These calculated values have been blurred a little, so none is exact.

For a system consisting of the Au(Rh) alloy at 550 K, the approximate r²SCAN segregation energy at the deepest site is about 0.3 eV.
Result for the Rh(Se) alloy at 900 K, approximate r²SCAN level, segregation energy at the deepest site: -1.65 eV.
Based on approximate r²SCAN, the segregation energy at the deepest site for Tc in Ag at 550 K is estimated at about -0.34 eV.
The short answer is that the approximate r²SCAN segregation energy at the deepest site for the Pt(Si) alloy at 450 K is -1.79 eV.
Question: For Br in Co at 550 K, what is the segregation energy at the deepest site in approximate r²SCAN? Answer: -1.85 eV.
If approximate r²SCAN is used for the Ni(Al) alloy at 650 K, the resulting segregation energy at the deepest site is 0.14 eV.
